Surrogate-model predictions.

InGa8Si4Ge3 (P4/mbm) by ML-r2SCAN -> product of resistivity and electron mean free path along the least favourable axis 38.5 ×10⁻¹⁶ Ω m²
V17Fe3Cu12 (Amm2) by ML-r2SCAN -> spin polarisation of the current -1 %
SrCeAlS4 (C2/m) by ML-r2SCAN shifted to the HSE06 gap -> zero-frequency electronic refractive index 2.08
Zr5V2Sb (I4/mcm) by ML-r2SCAN -> spin polarisation of the current -1 %
Pm-3m HfIr3(111) on P-62m Pd2Si(10-10) by ML-r2SCAN+rVV10 -> shortest interatomic distance across the interface 2.38 Å
SrAlSnH (P3m1) by ML-r2SCAN shifted to the HSE06 gap -> real part of the refractive index at 589 nm with the electric field perpendicular to c 4.87
Rb3Y2AcSe6 (P-1) by ML-r2SCAN+rVV10 shifted to the HSE06 gap -> predicted absorption threshold measured from the band-gap energy 0.436 eV
LaMg9Ag3 (C2/m) by ML-r2SCAN -> plasmonic quality factor −ε1/ε2 at 633 nm 0.88
Sn6OF11 (P1) by ML-r2SCAN -> elastic modulus c66 12.0 GPa
Si4H8CuV4O8 (C2/c) by ML-r2SCAN+rVV10 -> predicted smallest direct gap 0.69 eV
inverse trirutile Cr2TeO6 by ML-r2SCAN+U shifted to the HSE06 gap -> optical birefringence (λ → ∞) 0.142
Ga2(HAsO3)3 (P63/m), 300 K by ML-r2SCAN -> lattice thermal conductivity κL for 100 nm grains 1.99 W/(m K)